Rough figures, taken from calculations and perturbed at random

At the approximate HSE06 level, a pair made of a Si substitutional on Hf and a Ta substitutional on Hf in monoclinic hafnium oxide (#14) (remark: some electrons of Si_Hf–Ta_Hf(-2) may be the host's own; some electrons of Si_Hf–Ta_Hf(-3) may be the host's own) shows a (2-/3-) thermodynamic transition level above the valence band edge of 5.93 eV.

According to approximate HSE06, C on O's site next to C on O's site in alpha-Al2O3 (R-3c) (remark: C_O–C_O(+6) may not be converged; C_O–C_O(+4) may not be converged; the host may rearrange around C_O–C_O(+4); a level of C_O–C_O may be missing) has a (6+/4+) thermodynamic transition level above the valence band edge of 1.11 eV.